Estimated by a model fitted to DFT

SiC in F-43m, Au interstitial, q = -1, 3C by ML-r2SCAN => long-range migration barrier 1.86 eV